Rough figures, taken from calculations and perturbed at random.

We consider Ga for Si in plane 3 (site 1, with 2 Ge and 2 Si as neighbours) at a contact of amorphous Ti0.50(Si,Ge)0.50 on Si0.5Ge0.5, sample 3, for which the approximate r²SCAN (VASP, relaxed) electron Schottky barrier shift ΔφBn is about 0.28 eV.
Within approximate HSE06 + SOC, the electron Schottky barrier shift ΔφBn for the gallium dopant replacing silicon at site 3 of atomic plane 5 (coordinated by 4 Si) at the interface between silicon and amorphous Ti0.50Si0.50, wide sample 3 comes to 0.44 eV.
In the case of P for Si in plane 3 (site 1, with 4 Si as neighbours) at a contact of amorphous Ti0.50Si0.50 on Si, sample 14, the electron Schottky barrier shift ΔφBn from approximate HSE06 + SOC is about -0.1 eV.
For a system consisting of the selenium dopant replacing silicon at site 1 of atomic plane 2 (coordinated by 4 Si) at the interface between silicon and amorphous Ti0.50Si0.50, sample 21, the approximate r²SCAN (Ansatz, unrelaxed) electron Schottky barrier shift ΔφBn is -0.8 eV.
This section concerns Sb for Si in plane 1 (site 1, with 1 Ni and 3 Si as neighbours) at a contact of amorphous Ni0.50Si0.50 on Si, sample 4, whose electron Schottky barrier shift ΔφBn in approximate HSE06 + SOC is -0.38 eV.
Note that the approximate r²SCAN (VASP, relaxed) electron Schottky barrier shift ΔφBn for Sb_Si at the a-Ti0.62(Si,Ge)0.38/Si0.5Ge0.5 contact (sample 2, plane 2, site 3, neighbors: 1 Ti, 2 Ge, 2 Si) is -0.1 eV.
Approximate r²SCAN (VASP, relaxed) electron Schottky barrier shift ΔφBn for the Si0.5Ge0.5/amorphous Ti0.50(Si,Ge)0.50 interface (sample 16) with Sb in place of Si at site 1 of layer 3 (neighboring atoms: 2 Ge and 2 Si): about -0.40 eV.
The electron Schottky barrier shift ΔφBn obtained with approximate r²SCAN (VASP, relaxed) for B for Si in plane 4 (site 1, with 4 Si as neighbours) at a contact of amorphous Co0.50Si0.50 on Si, sample 3 is 0.61 eV.
This section concerns the tin dopant replacing silicon at site 1 of atomic plane 5 (coordinated by 4 Si) at the interface between silicon and amorphous Ti0.50Si0.50, sample 23, whose electron Schottky barrier shift ΔφBn in approximate r²SCAN (VASP, relaxed) is about 0.05 eV.
Note on the Si0.5Ge0.5/amorphous Ti0.50(Si,Ge)0.50 interface (sample 12) with P in place of Si at site 2 of layer 2 (neighboring atoms: 2 Ge and 2 Si): electron Schottky barrier shift ΔφBn with approximate r²SCAN (Ansatz, on VASP's structure) is about -0.8 eV.
This section concerns the phosphorus dopant replacing silicon at site 1 of atomic plane 3 (coordinated by 4 Si) at the interface between silicon and amorphous Pt0.50Si0.50, sample 3, whose electron Schottky barrier shift ΔφBn in approximate r²SCAN (VASP, relaxed) is -0.56 eV.
Within the approximate HSE06 + SOC approximation, the electron Schottky barrier shift ΔφBn for the As-doped a-Ti0.50Si0.50/Si contact (wide sample 9, dopant on Si site 1 in the film, next to 2 Ti + 2 Si) takes the value -0.17 eV.
In the case of the phosphorus dopant replacing silicon at site 1 of atomic plane 2 (coordinated by 4 Si) at the interface between silicon and amorphous Ni0.50Si0.50, sample 3, the electron Schottky barrier shift ΔφBn from approximate r²SCAN (Ansatz, on VASP's structure, k points: 4) is -0.61 eV.
We consider the As_Si defect with 2 Ge and 2 Si in its coordination shell at site 1 in plane 4 of the Si0.5Ge0.5/a-Ti0.50(Si,Ge)0.50 junction (wide sample 1), for which the approximate r²SCAN (VASP, relaxed) electron Schottky barrier shift ΔφBn is -0.46 eV.
Checked the approximate r²SCAN (VASP, relaxed) electron Schottky barrier shift ΔφBn for Se for Si in plane 2 (site 2, with 4 Si as neighbours) at a contact of amorphous Ni0.50Si0.50 on Si, sample 4 and got about -0.67 eV.
The value we adopt for the approximate HSE06 + SOC electron Schottky barrier shift ΔφBn of Sb in a void of the film (site 1, with 1 Ti and 8 Si as neighbours) at a contact of amorphous Ti0.50Si0.50 on Si, sample 1 is 0.00 eV.
Going by approximate r²SCAN (VASP, relaxed), the electron Schottky barrier shift ΔφBn for the Se_Si defect with 3 Ge and 1 Si in its coordination shell at site 1 in plane 2 of the Si0.5Ge0.5/a-Ti0.50(Si,Ge)0.50 junction (wide sample 1) should be about -0.36 eV.
The short answer is that the approximate r²SCAN (VASP, relaxed) electron Schottky barrier shift ΔφBn for the As-for-Si substitution in layer 2 of a-Ti0.50Si0.50/Si interface sample 26 (site 2, NN: 1 Ti + 4 Si) is -0.08 eV.
